| Compound | Space group | System | Method | Remark | Result |
|---|---|---|---|---|---|
| monoclinic Ra2LaF7 | P2_1/c, No. 14 | - | ML-r2SCAN | without LO-TO splitting | ω_max(Γ) 386 cm⁻¹ |
| hexagonal AgAuGa2S4 | P-6m2, No. 187 | - | ML-HSE06 | - | electronic part of the relative permittivity (εel) 6.44 |
| non-crystalline Ge40Se31Si29 | - | - | ML-r2SCAN+D3 | a learned potential made the glass | estimated energy gap excluding band tails 1.43 eV |
| monoclinic YNi4P2(10-2) surface | P2_1/c, No. 14 | - | ML-r2SCAN | - | surface energy per unit area 1.67 J/m^2 |
| non-crystalline S73Sb15Ge12 | - | - | ML-r2SCAN+D3 | a learned potential made the glass | formation energy -0.14 eV per atom |
| tetragonal BaMg5Bi4 | P-4n2, No. 118 | - | ML-r2SCAN+rVV10 | - | effective mass of electrons 0.255 m_0 |
| orthorhombic TbGeH2(001) surface | Cmcm, No. 63 | - | ML-r2SCAN | - | surface energy per unit area 0.93 J/m^2 |
| orthorhombic Na2Si2O5 | Pbcm, No. 57 | Na_O | ML-DD-RSH-CAM | further charges may be stable | trap level Et − Ev (0/−1) 8.14 eV |
| non-crystalline Ge61Al27As12 | - | - | ML-r2SCAN+rVV10 | a learned potential made the glass | density 4.77 g cm⁻³ |
| orthorhombic Hf3Si4Sb3As3Pd19 | Amm2, No. 38 | - | ML-r2SCAN | - | ρ(300 K) 54 μΩ-cm |
| LaNi2Sb | R-3m | (10-14) surface | ML-r2SCAN | - | workfunction 3.36 eV |
| Pt3Sn(111) on a polar orthorhombic hafnia-type HfO2(100) substrate | - | - | ML-r2SCAN+rVV10 with HSE06 band edges | - | electron injection barrier 2.35 eV |
| Sc4AsP2Se | P2/m | - | ML-HSE06 | - | estimated band-gap energy 0.00 eV |
| CdNb on a ZrO2 substrate | - | - | ML-r2SCAN | a learned potential made the glass; this method failed a lab check | effective work function of the metal on the dielectric 3.84 eV |
| rhombohedral Hf2SiCo3 | R-3m, No. 166 | - | ML-r2SCAN | - | Drude plasma energy ħΩ_p 3.99 eV |
| triclinic LiMgScTeO6 | P-1, No. 2 | O diffusing interstitially, ion charge: -2, path: the easiest | ML-r2SCAN on a learned potential's paths | - | diffusion barrier 1.00 eV |